Predictions of a model fitted to DFT for real and hypothetical materials:

When monoclinic barium calcium gallium arsenide Ba₂CaGa₂As₄ in No. 12 (at T = 300 K) is calculated with ML-r²SCAN+rVV10, the lattice thermal conductivity (c) is 1.58 W/(m K). When orthorhombic BaMnO₂Cl in No. 63 (at T = 300 K) is calculated with ML-r²SCAN+U, the lattice thermal conductivity (c) is 10.8 W/(m K). We ran ML-r²SCAN+rVV10 on rhombohedral Rb₃Dy₃Be₂Se₇S in No. 166 (at T = 300 K) and found that its lattice thermal conductivity (c) is 1.08 W/(m K). When monoclinic erbium palladium gallium sulfide Er₃PdGaS₇ in No. 15 (at T = 300 K) is calculated with ML-r²SCAN, the lattice thermal conductivity (c) is 1.57 W/(m K). We ran ML-r²SCAN on monoclinic BaMg₃CN₄ in No. 8 (at T = 300 K) and found that its lattice thermal conductivity (c) is 3.34 W/(m K). We ran ML-r²SCAN+rVV10 on monoclinic AuCuAl₂Te₂Se₂ in No. 5 (at T = 300 K) and found that its lattice thermal conductivity (c) is 0.72 W/(m K). We ran ML-r²SCAN+rVV10 on F2Cu in Cmcm (at 300 K) and found that its lattice thermal conductivity (c) is 6.2 W/(m K). When Ba3NpF10 in Cmcm (at 300 K) is calculated with ML-r²SCAN+U, the lattice thermal conductivity (c) is 1.23 W/(m K). We ran ML-r²SCAN on PaTa2B3O12 in Fddd (at 300 K) and found that its lattice thermal conductivity (c) is 14.1 W/(m K). When orthorhombic strontium tungsten oxide Sr₅W₃O₁₄ in No. 55 (at T = 300 K) is calculated with ML-r²SCAN, the lattice thermal conductivity (c) is 1.46 W/(m K). We ran ML-r²SCAN+rVV10 on rhombohedral Bi₂Te₂Se in No. 166 (at T = 300 K) and found that its lattice thermal conductivity (c) is 0.79 W/(m K). We ran ML-r²SCAN+U on tetragonal MnOF in No. 92 (at T = 300 K) and found that its lattice thermal conductivity (c) is 15.4 W/(m K). When tetragonal calcium strontium nickel oxide CaSr₆NiO₈ in No. 123 (at T = 300 K) is calculated with ML-r²SCAN+U, the lattice thermal conductivity (c) is 4.5 W/(m K). We ran ML-r²SCAN+rVV10 on monoclinic bismuth zirconium tin sulfide Bi₂ZrSnS₆ in No. 11 (at T = 300 K) and found that its lattice thermal conductivity (c) is 0.59 W/(m K). We ran ML-r²SCAN+rVV10 on hexagonal FrCs₇SrCa₇F₂₄ in No. 194 (at T = 300 K) and found that its lattice thermal conductivity (c) is 1.07 W/(m K). When NbOI2 in C2/m (at 300 K) is calculated with ML-r²SCAN+rVV10, the lattice thermal conductivity (c) is 11.2 W/(m K). When MgErCuSe3 in Cmcm (at 300 K) is calculated with ML-r²SCAN+rVV10, the lattice thermal conductivity (c) is 1.72 W/(m K). When monoclinic ordered Ca₆Te₁.₅S₁.₅N₂ in No. 15 (at T = 300 K) is calculated with ML-r²SCAN+rVV10, the lattice thermal conductivity (c) is 2.16 W/(m K). We ran ML-r²SCAN on monoclinic FeIn₂SeS₃ in No. 8 (at T = 300 K) and found that its lattice thermal conductivity (c) is 4.6 W/(m K). When rhombohedral LuAlSeS₂ in No. 160 (at T = 300 K) is calculated with ML-r²SCAN, the lattice thermal conductivity (c) is 2.54 W/(m K). When orthorhombic cesium beryllium chromium sulfide Cs₄Be₆Cr₂S₁₁ in No. 72 (at T = 300 K) is calculated with ML-r²SCAN, the lattice thermal conductivity (c) is 1.58 W/(m K). We ran ML-r²SCAN on K4Al3InF16 in I212121 (at 300 K) and found that its lattice thermal conductivity (c) is 0.87 W/(m K). We ran ML-r²SCAN on tetragonal Cu₂MnGeS₄ in No. 121 (at T = 300 K) and found that its lattice thermal conductivity (c) is 6.5 W/(m K). We ran ML-r²SCAN+rVV10 on AgSbGa2Te2Se2 in C2/m (at 300 K) and found that its lattice thermal conductivity (c) is 0.66 W/(m K). When monoclinic silver palladium scandium oxide Ag₃PdSc₃O₈ in No. 12 (at T = 300 K) is calculated with ML-r²SCAN, the lattice thermal conductivity (c) is 10.0 W/(m K). When monoclinic manganese thorium oxide MnThO₄ in No. 14 (at T = 300 K) is calculated with ML-r²SCAN+U, the lattice thermal conductivity (c) is 5.4 W/(m K). When orthorhombic SiAsS in No. 52 (at T = 300 K) is calculated with ML-r²SCAN+rVV10, the lattice thermal conductivity (c) is 1.69 W/(m K). When trigonal Rb₃Er(PO₄)₂ in No. 164 (at T = 300 K) is calculated with ML-r²SCAN, the lattice thermal conductivity (c) is 0.95 W/(m K). When Ba3Fe3SbSi2O14 in P321 (at 300 K) is calculated with ML-r²SCAN+U, the lattice thermal conductivity (c) is 2.51 W/(m K). We ran ML-r²SCAN on alpha-copper diarsenate (at T = 300 K) and found that its lattice thermal conductivity (c) is 1.92 W/(m K). When Tl2Mg2Si2O7 in P-31m (at 300 K) is calculated with ML-r²SCAN, the lattice thermal conductivity (c) is 1.53 W/(m K). We ran ML-r²SCAN+U on triclinic calcium chromium oxide Ca₂Cr₃O₈ in No. 1 (at T = 300 K) and found that its lattice thermal conductivity (c) is 7.4 W/(m K).